Within ML-HSE, NaZnInHg₂S₅ in R3, rhombohedral is found to have an ε_inf of 5.68. Within ML-r²SCAN, Cu2MnNb2S5 in Cm is found to have a hole effective mass of 1.37 m_0. Within ML-r2SCAN with hybrid band edges, the a-Al₂Sr₂O₅/SiGe interface (remark: a learned potential made the glass; this method failed a lab check) is found to have an electron barrier from the semiconductor into the insulator of 2.02 eV. Within ML-HSE06+SOC, the Ga₀.₆₈₇₅Al₀.₃₁₂₅As/Al₀.₅In₀.₅P interface, strained to InP (001) (remark: this method failed a lab check) is found to have a hole barrier from the first layer into the second layer of 0.56 eV. LiGaF₄ in Cmmm, orthorhombic was studied in ML-r²SCAN, where its hole effective mass equals 3.9 m_0. The (001) surface of SnMoO4 in P21212 was studied in ML-r2SCAN+U, where its γ_surf equals 0.57 J m⁻². Within ML-HSE, FeW₆O₁₂ in R-3, rhombohedral is found to have an estimated band gap E_g of 1.18 eV. TiAgPdPt₄ in P6₃/mmc, hexagonal was studied in ML-r²SCAN, where its formation energy equals -0.49 eV atom⁻¹. CuZrF₆(1-11) in P-1, triclinic (from the bulk band edges) was studied in ML-HSE, where its valence band maximum below the vacuum level equals 9.63 eV. the PdSe₂(001)/CoAl₂O₄(110) interface, fit 2 was studied in ML-r2SCAN+rVV10 with HSE06 band edges, where its hole barrier from the film into the substrate equals 1.75 eV. Within ML-r²SCAN, Ge in Cu at 500 K is found to have a free energy change per solute atom on segregation from the bulk to grain boundaries of -0.39 eV. Ca₈Hf₅Al₃Cu(111) in Pm-3m, cubic was studied in ML-r²SCAN, where its r2SCAN-calculated adsorption energy E_ads for CO equals -2.94 eV. an amorphous SiO₂/HfO₂ gate stack with 75% Ti–25% Ag oxide dipole layer was studied in ML-r²SCAN (remark: a learned potential made the glass; this method failed a lab check; the HfO2 is largely crystalline), where its Vth change equals -0.377 V. the GaP(001)/YAu interface was studied in ML-r2SCAN with HSE06 band edges (remark: this method failed a lab check), where its Schottky barrier to the conduction band equals 0.77 eV. amorphous P85Zn15 oxynitride with 64% N was studied in ML-r2SCAN+rVV10 (remark: a learned potential made the glass), where its elastic modulus equals 137 GPa. Within ML-r²SCAN, AuInS₂ in P2/c, monoclinic is found to have an isotope-pure κ_ph at T = 300 K, averaged over directions (BTE, r2SCAN) of 3.8 W m-1 K-1. K₂AgGaF₆ in Fm-3m, cubic was studied in ML-HSE, where its estimated band gap E_g equals 4.41 eV. PbMg₃₈O₃₉ in I4/m, tetragonal (at 300 K) was studied in ML-r²SCAN, where its lattice thermal conductivity κ_l in the absence of isotopic disorder equals 14.6 W m-1 K-1. Within ML-r2SCAN+rVV10 with HSE06 band edges, the Al₃Sc(111)/ZrO₂(−111) (baddeleyite structure) interface is found to have a Schottky barrier to the conduction band of 1.15 eV. Within ML-r2SCAN+U, BeScAlTiO₆ in P2₁2₁2₁, orthorhombic (remark: without LO-TO splitting) is found to have a highest Γ-point phonon frequency of 901 cm⁻¹. Within ML-RPBE, the (10-10) surface of TiCoSi in P-62m is found to have an adsorption energy of atomic hydrogen at the GGA-RPBE level of -0.84 eV. Gd₃InS₆ in Pnnm, orthorhombic was studied in an ML model of an optimally tuned hybrid with spin-orbit coupling, where its estimated band gap E_g equals 2.00 eV. BaLaCuInO6 in P1 was studied in ML-r²SCAN, where its conduction-band effective mass equals 1.83 m_0. Within ML-r²SCAN, GdInPd₄Rh₃W₂ in Pm, monoclinic is found to have an estimated band gap E_g of 0.00 eV.